Surrogate-model predictions

Formula & Theory & Remark & Result \\
\hline
cubic LaRu₂(110)/hexagonal TaB₂(101̄1) interface & ML-predicted r2SCAN+rVV10 & - & work per unit area to separate the interface into two free surfaces 3.77 J m⁻² \\
fluorite-type PtIn₂(111)/body-centered tetragonal In(110) interface & ML-predicted r2SCAN+rVV10 & - & work per unit area to separate the interface into two free surfaces 1.27 J m⁻² \\
rhombohedral NaScO₂(0001)/monoclinic BaBiO₃(001) interface & ML-predicted r2SCAN+rVV10 & - & work per unit area to separate the interface into two free surfaces 1.43 J m⁻² \\
fcc Rh(110)/tetragonal Hf₃Si₂(100) interface & ML-predicted r2SCAN+rVV10 & - & work per unit area to separate the interface into two free surfaces 5.72 J m⁻² \\
Fm-3m GdSb(100) on I4/m CsAgO(110) & ML-predicted r2SCAN+rVV10 & this method failed a lab check: work of separation & work per unit area to separate the interface into two free surfaces 0.91 J m⁻² \\
orthorhombic Pd₃Te₂(021)/cubic V₃Ge(111) interface & ML-predicted r2SCAN+rVV10 & - & work per unit area to separate the interface into two free surfaces 3.6 J m⁻² \\
Ru(0001) on VSi2(11−21) (C40 structure) & ML-predicted r2SCAN+rVV10 & this method has passed no lab check, and failed one on pairs that react & reversible work per unit area to separate the interface into two free surfaces 4.84 J m⁻² \\
NiAs-type RhTe(101̄1)/antifluorite Na₂O(111) interface & ML-predicted r2SCAN+rVV10 & this method failed a lab check: work of separation & work per unit area to separate the interface into two free surfaces 0.78 J m⁻² \\
Al₃Sc(111) bonded to N-ended Ta₂N(1̄21̄1) & ML-predicted r2SCAN+rVV10 & this method has passed no lab check, and failed one on pairs that react & reversible work per unit area to separate the interface into two free surfaces 2.96 J m⁻² \\
orthorhombic FeP₂(101)/tetragonal Rb₂HgO₂(101) interface & ML-predicted r2SCAN+rVV10 & - & work per unit area to separate the interface into two free surfaces 0.33 J m⁻² \\
hexagonal AuSn(0001)/rhombohedral CaCN₂(011̄2) interface & ML-predicted r2SCAN+rVV10 & this method failed a lab check: work of separation & work per unit area to separate the interface into two free surfaces 0.57 J m⁻² \\
I4/mcm Nb5Si3(100) on P-421m AgYTe2(001) & ML-predicted r2SCAN+rVV10 & this method failed a lab check: work of separation & work per unit area to separate the interface into two free surfaces 1.59 J m⁻² \\
Y(0001) on TiSi(210) (FeB structure) & ML-predicted r2SCAN+rVV10 & this method has passed no lab check, and failed one on pairs that react & reversible work per unit area to separate the interface into two free surfaces 2.55 J m⁻² \\
Fm-3m Cu(100) on Fm-3m ScB12(100) & ML-predicted r2SCAN+rVV10 & - & work per unit area to separate the interface into two free surfaces 3.29 J m⁻² \\
Pmmn CuTe(001) on F-43m InP(100) & ML-predicted r2SCAN+rVV10 & this method failed a lab check: work of separation & work per unit area to separate the interface into two free surfaces 0.42 J m⁻² \\
TiSi₂(010) [Fddd]/hexagonal CdS(0001)A interface & ML-predicted r2SCAN+rVV10 & this method failed a lab check: work of separation & work per unit area to separate the interface into two free surfaces 1.3 J m⁻² \\